Machine-learning estimates, not calculations

{"compound": "beta-Ga2O3", "space_group": "C2/m", "system": "Se on O's site next to interstitial vanadium (V, which isn't a vacancy)", "method": "ML-predicted HSE06", "association energy (positive means attraction) for Se_O⁰ + vanadiumᵢ⁺ → (Se_O–vanadiumᵢ)⁺ [eV]": 0.18}
{"compound": "A-La₂O₃", "system": "defect pair of a Sn dopant on a La site and an interstitial H atom (Sn_La–Hᵢ)", "method": "ML-predicted HSE06", "association energy (positive means attraction) for Sn_La⁺ + Hᵢ⁺ → (Sn_La–Hᵢ)²⁺ [eV]": 0.37}